Estimates from a network trained on simulations for possibly hypothetical materials (not simulated directly)

Formula  Symmetry  Theory  ε_2 at 1.5 eV excluding the intraband (Drude) term
PdAg intermetallic  Imma  ML-DFT-r2SCAN  17.8